Values estimated by a neural network for possibly hypothetical materials (not simulated directly):

amorphous Hf54Y28Si18 oxide by ML-r²SCAN with HSE06's shift (remark: a learned potential made the glass; this method failed a lab check) -> estimated Tauc gap 5.68 eV
melt-quenched amorphous (Te<sub>0.69</sub>Si<sub>0.31</sub>)O<sub>2</sub> by ML-r²SCAN with HSE06's shift (remark: a learned potential made the glass; this method failed a lab check) -> estimated Tauc gap 3.68 eV
melt-quenched amorphous Te-S-Sb (29 at.% S and 3 at.% Sb, balance Te) by ML-r²SCAN with HSE06's shift (remark: a learned potential made the glass; this method failed a lab check) -> estimated Tauc gap 0.58 eV
melt-quenched amorphous La<sub>30</sub>Al<sub>6.4</sub>Si<sub>3.6</sub>O<sub>56.4</sub>N<sub>3.6</sub> by ML-r²SCAN with HSE06's shift (remark: a learned potential made the glass; this method failed a lab check) -> estimated Tauc gap 4.23 eV
melt-quenched amorphous Hf<sub>24.6</sub>Nb<sub>6.3</sub>Zr<sub>6.3</sub>O<sub>33.3</sub>N<sub>29.5</sub> by ML-r²SCAN with HSE06's shift (remark: a learned potential made the glass; this method failed a lab check) -> estimated Tauc gap 3.01 eV
melt-quenched amorphous tantalum silicon bismuth oxide (Ta<sub>0.67</sub>Si<sub>0.22</sub>Bi<sub>0.11</sub>O<sub>2.28</sub>) by ML-r²SCAN with HSE06's shift (remark: a learned potential made the glass; this method failed a lab check) -> estimated Tauc gap 4.67 eV
melt-quenched amorphous phosphorus hafnium tungsten oxide (P<sub>0.43</sub>Hf<sub>0.32</sub>W<sub>0.25</sub>O<sub>2.465</sub>) by ML-r²SCAN with HSE06's shift (remark: a learned potential made the glass; this method failed a lab check) -> estimated Tauc gap 4.35 eV
amorphous Si48Y30Hf22 oxide by ML-r²SCAN with HSE06's shift (remark: a learned potential made the glass; this method failed a lab check) -> estimated Tauc gap 6.12 eV
amorphous Si45B37Al18 oxide by ML-r²SCAN with HSE06's shift (remark: a learned potential made the glass; this method failed a lab check) -> estimated Tauc gap 7.41 eV
amorphous Si89Cu11 oxynitride with 80% N by ML-r²SCAN with HSE06's shift (remark: a learned potential made the glass; this method failed a lab check) -> estimated Tauc gap 4.14 eV
amorphous Ge31Sb26Se26Te17 by ML-r²SCAN with HSE06's shift (remark: a learned potential made the glass; this method failed a lab check) -> estimated Tauc gap 0.51 eV
melt-quenched amorphous Al-P-Si-O (cation ratio Al:P:Si = 82:10:8) by ML-r²SCAN with HSE06's shift (remark: a learned potential made the glass; this method failed a lab check) -> estimated Tauc gap 5.98 eV
melt-quenched amorphous aluminum germanium oxide (Al<sub>0.58</sub>Ge<sub>0.42</sub>O<sub>1.71</sub>) by ML-r²SCAN with HSE06's shift (remark: a learned potential made the glass; this method failed a lab check) -> estimated Tauc gap 4.58 eV
melt-quenched amorphous Ge-Sb-Ga (44 at.% Sb and 9 at.% Ga, balance Ge) by ML-r²SCAN with HSE06's shift (remark: a learned potential made the glass; this method failed a lab check) -> estimated Tauc gap 0.28 eV
melt-quenched amorphous Se-Si (36 at.% Si, balance Se) by ML-r²SCAN with HSE06's shift (remark: a learned potential made the glass; this method failed a lab check) -> estimated Tauc gap 2.59 eV
amorphous Zr63Ti32Al5 oxide by ML-r²SCAN with HSE06's shift (remark: a learned potential made the glass; this method failed a lab check) -> estimated Tauc gap 4.35 eV
melt-quenched amorphous Al-Zr-O (cation ratio Al:Zr = 90:10) by ML-r²SCAN with HSE06's shift (remark: a learned potential made the glass; this method failed a lab check) -> estimated Tauc gap 5.67 eV
amorphous Co48Ca31Al21 oxynitride with 40% N by ML-r²SCAN with HSE06's shift (remark: a learned potential made the glass; this method failed a lab check) -> estimated Tauc gap 3.27 eV
melt-quenched amorphous Se-Ga-As-Sb (22 at.% Ga, 22 at.% As and 5 at.% Sb, balance Se) by ML-r²SCAN with HSE06's shift (remark: a learned potential made the glass; this method failed a lab check) -> estimated Tauc gap 1.37 eV
melt-quenched amorphous silicon aluminum zinc oxide (Si<sub>0.68</sub>Al<sub>0.2</sub>Zn<sub>0.12</sub>O<sub>1.78</sub>) by ML-r²SCAN with HSE06's shift (remark: a learned potential made the glass; this method failed a lab check) -> estimated Tauc gap 5.56 eV
melt-quenched amorphous germanium indium bismuth oxide (Ge<sub>0.74</sub>In<sub>0.14</sub>Bi<sub>0.12</sub>O<sub>1.87</sub>) by ML-r²SCAN with HSE06's shift (remark: a learned potential made the glass; this method failed a lab check) -> estimated Tauc gap 4.15 eV
amorphous Si90Al7P3 oxide by ML-r²SCAN with HSE06's shift (remark: a learned potential made the glass; this method failed a lab check) -> estimated Tauc gap 7.67 eV
melt-quenched amorphous Se-Ge-Si-Sb (24 at.% Ge, 20 at.% Si and 8 at.% Sb, balance Se) by ML-r²SCAN with HSE06's shift (remark: a learned potential made the glass; this method failed a lab check) -> estimated Tauc gap 1.12 eV
amorphous S53Ga28W19 oxide by ML-r²SCAN with HSE06's shift (remark: a learned potential made the glass; this method failed a lab check) -> estimated Tauc gap 4.54 eV
amorphous Al67Si18P13B2 oxide by ML-r²SCAN with HSE06's shift (remark: a learned potential made the glass; this method failed a lab check) -> estimated Tauc gap 6.28 eV
melt-quenched amorphous Sb-Te-S-Sn (25 at.% Te, 18 at.% S and 13 at.% Sn, balance Sb) by ML-r²SCAN with HSE06's shift (remark: a learned potential made the glass; this method failed a lab check) -> estimated Tauc gap 0.44 eV
melt-quenched amorphous Te-S-Ag (34 at.% S and 8 at.% Ag, balance Te) by ML-r²SCAN with HSE06's shift (remark: a learned potential made the glass; this method failed a lab check) -> estimated Tauc gap 0.48 eV
melt-quenched amorphous As-Se-Si (35 at.% Se and 22 at.% Si, balance As) by ML-r²SCAN with HSE06's shift (remark: a learned potential made the glass; this method failed a lab check) -> estimated Tauc gap 1.62 eV
melt-quenched amorphous niobium titanium silicon oxide (Nb<sub>0.36</sub>Ti<sub>0.34</sub>Si<sub>0.3</sub>O<sub>2.18</sub>) by ML-r²SCAN with HSE06's shift (remark: a learned potential made the glass; this method failed a lab check) -> estimated Tauc gap 4.31 eV
melt-quenched amorphous Zr<sub>28.2</sub>Al<sub>11.5</sub>O<sub>33.8</sub>N<sub>26.5</sub> by ML-r²SCAN with HSE06's shift (remark: a learned potential made the glass; this method failed a lab check) -> estimated Tauc gap 3.30 eV
melt-quenched amorphous Te-S-Ge-As (28 at.% S, 13 at.% Ge and 12 at.% As, balance Te) by ML-r²SCAN with HSE06's shift (remark: a learned potential made the glass; this method failed a lab check) -> estimated Tauc gap 0.87 eV
melt-quenched amorphous zirconium aluminum silicon hafnium oxide (Zr<sub>0.47</sub>Al<sub>0.21</sub>Si<sub>0.19</sub>Hf<sub>0.13</sub>O<sub>1.895</sub>) by ML-r²SCAN with HSE06's shift (remark: a learned potential made the glass; this method failed a lab check) -> estimated Tauc gap 5.41 eV